| Formula | Space group | System | Functional | Remark | Result |
|---|---|---|---|---|---|
| tellurium pentoxide | P21 | - | ML-r2SCAN | - | formation enthalpy -1.01 eV per atom |
| Sc3Pt deposited on a-HfO2, with 4.5 interfacial O atoms per nm² | - | - | ML-r2SCAN | a learned potential made the glass | unrelaxed work of adhesion 3.97 J/m^2 |
| Al0.8125In0.1875Sb/InSb0.25As0.75 interface, strained to InAs (001) | - | - | ML-HSE06 with spin–orbit coupling | this method failed a lab check | valence band step from InAs0.75Sb0.25 to In0.1875Al0.8125Sb 0.08 eV |
| CsRb14Zn7Sn7C2O30 | P-1 | at 300 K | ML-r2SCAN | - | monoisotopic lattice thermal conductivity 0.76 W/m-K |
| a-S75Ge18As4Te3 | - | - | an ML model of a learned potential | - | mass density ρm 2.47 g cm⁻³ |
| Ca3GaAl | Cmcm | one aluminum and one gallium atom with their lattice sites swapped, charge: 0 | ML-r2SCAN | - | antisite pair formation energy (nearby sites) 0.04 eV |
| NbVInBiO7 | Fd-3m | - | ML-r²SCAN+U | - | modulus of rigidity (G) 83 GPa |
| amorphous Ge30As9Te61 | - | - | ML-r²SCAN+D3 | a learned potential made the glass | per-atom formation energy 0.07 eV per atom |
| Cs3CuSn2O4 | I4mm | - | ML-r²SCAN+rVV10 | - | formation enthalpy -1.42 eV per atom |
| Ca2Ir5B4 | Fmmm | (011) face | ML-r2SCAN | - | surface formation energy 2.04 J/m^2 |
| InVO4(010) (Cmcm)/SiGe(110) (F-43m) heterointerface | - | - | ML-r²SCAN+rVV10 with HSE06 band edges | - | valence band step from SiGe to InVO4 -3.25 eV |
| Zn2InPN4 | Pmn21 | In and Zn on each other's sites, charge: 0 | ML-r2SCAN | - | antisite pair formation energy (nearby sites) 0.40 eV |
| a-SnO2-ZrO2 (molar ratio 75:25) | - | - | ML-r²SCAN+rVV10 | a learned potential made the glass | material density 6.26 g cm⁻³ |
| NaAgBePaS4 | I-4 | (110) surface | ML-r2SCAN | - | surface formation energy 0.49 J/m^2 |
| a-BaO–Sc2O3 (71 mol% BaO, 29 mol% Sc2O3) | - | - | ML-r²SCAN+rVV10 | a learned potential made the glass | material density 4.82 g cm⁻³ |
| β-tricadmium tellurate | - | Cd_i | ML-HSE06 | further charges may be stable | ε(+/0) − Ev 2.49 eV |
| a-Ga65Ge14Te13As8 | - | - | ML-r2SCAN | a learned potential made the glass | total dielectric constant (electronic + ionic) 21.3 |
| ZrIn2Ru2 | I4/mmm | (001) surface | ML-r2SCAN | - | surface formation energy 0.62 J/m^2 |
| ordered Ta0.5Nb0.5ON | C2/m | (111) face | ML-r2SCAN | - | surface formation energy 1.05 J/m^2 |
| MgZr8Au4C5 | R-3 | - | ML-HSE06 | - | predicted bandgap energy 0.00 eV |
| MoNiTa2 | Pmmn | - | ML-r2SCAN | - | plasma frequency ωp 4.15 eV |
| RbNbO3 | Imm2 | - | ML-r2SCAN | - | optical dielectric constant 4.46 |
| PdPt3Ta2 | P-4m2 | - | ML-r2SCAN | - | formation enthalpy -0.70 eV per atom |
| C13H18O3 | P21 | V_O^{×}, under oxygen-rich conditions | ML-r2SCAN | - | formation energy E_f 2.77 eV |
| CsSrAs | P4/nmm | As vacancy, in the growth that favours it most | ML-r²SCAN+rVV10 with HSE06 band edges | further charges may be stable | defect formation energy at mid-gap 0.63 eV |
| titanium(IV) oxide | P42/mnm | (221) face, from the bulk band edges | ML-r²SCAN+rVV10 | - | ionization potential (IP) 7.39 eV |
| La6TcBr10 | P1 | - | ML-r²SCAN+rVV10 | - | mh 3.23 mₑ |
| yttrium oxide iodide | R-3m | - | ML-r2SCAN | - | K0 26.1 GPa |
| Al0.75In0.25As/MgSe interface, strained to InP (001) | - | - | ML-HSE06 with spin–orbit coupling | this method failed a lab check | valence band step from MgSe to In0.25Al0.75As 1.65 eV |
| Sc3ZnO | Cmcm | (010) face | ML-r2SCAN | - | vacuum work function 3.29 eV |
| YPt2B | P6222 | Pt migration by the vacancy mechanism, path: the easiest | ML-r²SCAN on a learned potential's paths | - | activation barrier for hopping 1.73 eV |
| Pnma NiGe(001) on Fm-3m MgO(100), fit 2 | - | - | ML-r²SCAN+rVV10 with HSE06 band edges | this method failed a lab check | electron barrier height 3.32 eV |